Estimated by a model fitted to DFT

Q: What does ML-estimated r2SCAN+rVV10 give for CuPd(110) in contact with tugarinovite-type WO₂(111) (remark: this method has passed no lab check, and failed one on pairs that react)?
A: The ideal work of separation (W_sep) is 1.9 J/m^2.

Q: What does ML-estimated r2SCAN+rVV10 give for Pm-3m Cu3Au(110) on R-3 ZnPtF6(01-12) (remark: this method failed a lab check: work of separation)?
A: The separation work is 1.14 J/m^2.

Q: What does ML-estimated r2SCAN+rVV10 give for tetragonal Zr₃Te(100) on rhombohedral Ba₂NF(10-14) (remark: this method failed a lab check: work of separation)?
A: The separation work is 1.59 J/m^2.

Task: estimate the ML-estimated r2SCAN+rVV10 result for orthorhombic Zn₂SnO₄(010) [spinel (110)] on cubic InAs(110).
Answer: separation work 1.54 J/m^2

Q: What does ML-estimated r2SCAN+rVV10 give for Ru(0001) in contact with olivine-type BeAl₂O₄(100) (remark: this method failed a lab check: a work of adhesion's change between two substrates)?
A: The ideal work of separation (W_sep) is 1.69 J/m^2.

Q: What does ML-estimated r2SCAN+rVV10 give for orthorhombic PdSi(101) on orthorhombic Y₃Ge₄(001)?
A: The separation work is 2.06 J/m^2.

Task: estimate the ML-estimated r2SCAN+rVV10 result for Os(0001) in contact with K2NiF4-type Sr₂TiO₄(001) (remark: this method failed a lab check: a work of adhesion's change between two substrates).
Answer: ideal work of separation (W_sep) 0.84 J/m^2

Task: estimate the ML-estimated r2SCAN+rVV10 result for fcc Pt(100) on chalcopyrite ZnSnSb₂(100) (remark: this method failed a lab check: work of separation).
Answer: separation work 3.11 J/m^2